Task: estimate the ML-HSE06 result for glassy silicon aluminum strontium oxynitride (Al/(Si+Al+Sr) = 0.16, Sr/(Si+Al+Sr) = 0.12, N/(N+O) = 0.08) (remark: a learned potential made the glass).
Answer: estimated energy gap including band tails 4.98 eV

Task: estimate the ML-r2SCAN+rVV10 with HSE06 band edges result for the Si vacancy (VSi) in Zn5Ga2Si3Ag8Te3Se15 in C2/c (remark: further charges may be stable).
Answer: E(0/−1) - E_VBM 0.86 eV

Q: What does ML-r2SCAN give for the neutral O vacancy (VO) in LaBa3O4 in C2/m (O-rich)?
A: The formation energy is 6.72 eV.

Task: estimate the ML-r2SCAN with HSE06's shift result for glassy Mg0.49Te0.37Ba0.14O1.37 (remark: a learned potential made the glass; this method failed a lab check).
Answer: estimated optical band gap (Tauc) 3.88 eV